Surrogate-model predictions

tetragonal germanium dioxide, defect pair of vanadium in an interstitial position and vanadium in an interstitial position; estimated hybrid DFT (HSE06); Eb (> 0 is attractive) for vanadium_i⁺² + vanadium_i⁺² -> (vanadium_i–vanadium_i)⁺⁴: -0.6 eV
diamond (C), nearest-neighbor pair of an extra, interstitial Cl atom and Bi at a C site; ML-estimated HSE06; binding energy with the Fermi level at mid-gap: 0.9 eV
wurtzite GaN (space group P63mc), one Na atom in an interstitial position adjacent to Ba substituting for Ga; ML-HSE06; binding energy with pair and constituents neutral: 2.94 eV
polar orthorhombic HfO2, P on Hf's site next to Te on O's site; ML-HSE06; complex binding energy, P_Hf(+1) + Te_O(+4) → P_Hf–Te_O(+5): 1.52 eV
beta-Ga2O3, substitutional Ga on the O site directly beside one B atom in place of a host Ga atom; estimated HSE06; binding energy for E_F pinned at the host's own trapped hole's level: 1.75 eV
bixbyite In2O3, Li on In's site next to Si on In's site; surrogate HSE06; charge-conserving binding energy for Li_In(+1) + Si_In(+1) → Li_In–Si_In(+2): 0.84 eV
rock-salt MgO, B on Mg's site next to Zr on Mg's site; ML-estimated HSE06; binding energy when E_F lies at the conduction band's bottom: 1.92 eV
monoclinic ZrO2, As_O substitution next to a Co_i interstitial; ML-estimated HSE06; reaction energy gain for As_O(-1) + Co_i(0) → As_O–Co_i(-1): 0.53 eV
β-Si3N4, Ta on the Si site next to substitutional Zn on the Si sublattice; ML-estimated HSE06; binding energy at E_F = the valence band's top: 0.49 eV
cubic Sc2O3, Fe at an interstitial site and an interstitial H atom side by side; ML-estimated HSE06; binding energy (positive if they attract) (Fe_i(+3) + H_i(+1) → Fe_i–H_i(+4)): -0.71 eV
antiferrodistortive SrTiO3, nearest-neighbor pair of Sn in place of one Ti atom and Sn substituting for Ti; ML-predicted HSE06; neutral binding energy: -0.17 eV
bulk 2H-MoS2, complex of Br in place of one S atom and a Cl atom occupying a S site; ML-HSE06; binding energy (positive if they attract) (Br_S(+1) + Cl_S(+1) → Br_S–Cl_S(+2)): -0.29 eV
cubic Y2O3, single Cl interstitial in the first coordination shell of the O-on-Y substitution; ML-estimated HSE06; binding energy for E_F pinned at mid-gap: 1.82 eV
HfZrO4 (space group Pc), Al_Zr substitution paired with iron at a hafnium site, an ordered alloy; ML-predicted HSE06; pair binding energy for a Fermi level at mid-gap: 0.01 eV
2H-WS2 (space group P63/mmc), missing W atom beside Ti at a W site; estimated HSE06; binding energy associated with Ti_W(-1) + v_W(-1) → Ti_W–v_W(-2): 0.49 eV
bulk 2H-WSe2, nearest-neighbour configuration of H at an interstitial site and the Na-on-W substitution; ML-estimated HSE06; defect-pair binding energy for Na_W(-1) + H_i(+1) → Na_W–H_i(0): 1.18 eV